These calculated values have been blurred a little, so none is exact.

If you need the vacancy–solute binding energy (positive values indicate attraction) for Nb migration by the vacancy mechanism in Ni (Fm-3m, fcc, on Ni's site, paired with a vacancy of Ni), approximate DFT-r2SCAN gives about 0.2 eV.
The approximate r2SCAN (VASP, relaxed) value of the segregation energy relative to the bulk for sulfur incorporated in place of silicon in amorphous Ti0.50(Si,Ge)0.50 contacting the Si0.5Ge0.5 substrate (site 18, adjacent to 7 Ti and 2 Ge, wide sample 4) is -2.54 eV.
The approximate r2SCAN+rVV10 unrelaxed work of separation W_sep for the Pd(100)/single-layer SnSe2 junction (remark: the sheet didn't stay whole) is about 4.37 J/m².
For the ΔE_v (HfS2 relative to HfNI) of a HfNI/HfS2 heterobilayer (remark: this method failed a lab check: barrier for holes), approximate r2SCAN+rVV10 with HSE06 band edges yields about -1.6 eV.
Estimated E_bind (isolated defects minus complex) for neutral defects for substitutional carbon paired with substitutional bismuth (C(Ge)–Bi(Ge)) in germanium (approximate DFT-HSE06): 0.73 eV.
Estimated ΔE_v (Ba4As2O relative to Gd2O3) for a tetragonal Ba4As2O(001)/cubic Gd2O3(110) stack (remark: 4f levels left out) (approximate r2SCAN+rVV10 with HSE06 band edges): about 3.03 eV.
This section concerns Mg on B's site next to a vacancy of N in h-BN (P63/mmc), whose E_bind (isolated defects minus complex) for (Mg(B)–V(N))^2- from Mg(B)^- + V(N)^- in approximate DFT-HSE06 is 2.4 eV.
If you need the E_seg per defect for a Σ3 (110) twist boundary in copper with carbon replacing the host atom at the open site and sulfur replacing the one at the tight site, approximate DFT-r2SCAN gives -0.73 eV.
If approximate DFT-HSE06 is used for substitutional Te on Ge or Si sites at the Si0.75Ge0.25/Si(001) interface (1.69×10¹⁴/cm²) (remark: the alloy is an ordered stand-in), the resulting E(solute at interface) − E(solute in bulk Si0.75Ge0.25) is 0.0 eV.
Approximate DFT-r2SCAN puts the Q (diffusion) for Ta migration by the vacancy mechanism in Al (Fm-3m, fcc, on Al's site, paired with a vacancy of Al) at 2.7 eV.
When an yttrium-on-zirconium substitution paired with an yttrium-on-zirconium substitution (Y(Zr)–Y(Zr)) in monoclinic zirconia is treated with approximate DFT-r2SCAN, the lowest total energy found for defects 4.56 Å apart minus that of the nearest pair in the -2 charge state is -0.04 eV.
